Source of all values: a machine-learned model estimating the named method's output, not calculations or measurements. Some random noise has been added.

This section concerns aluminum at an interstitial site sitting between the Zn (hcp) film and the Si(110) surface (remark: an idealized interface), whose segregation energy (final minus initial energy as the dopant leaves the semiconductor interior for the best interface site) in surrogate r2SCAN is -2.08 eV.
Modelling MoIr on SiGe(100) with interstitial silver at the interface (remark: an idealized interface) with surrogate r2SCAN, one finds that the segregation energy is about -2.35 eV.
This section concerns aluminum occupying one Ge site placed at the amorphous TiZrO4-on-Ge(100) interface (remark: an idealized interface; a learned potential made the glass), whose bulk-to-interface segregation energy in surrogate r2SCAN is -1.9 eV.
This section concerns an interstitial scandium atom at the buried interface of NiGe (MnP type)-covered Si(110) (remark: an idealized interface), whose segregation energy in surrogate r2SCAN is -2.4 eV.
The surrogate r2SCAN value of the segregation energy for antimony substituting for Ge at an interface site in the LaSi2/Ge(100) stack (remark: an idealized interface) is -1.4 eV.
Method: surrogate r2SCAN; property: best-site segregation energy (interface minus semiconductor interior); structure: indium at a site normally held by Si at the interface of Si(110) with an overlayer of Ti2Cu3 (remark: an idealized interface); value: about -1.5 eV.
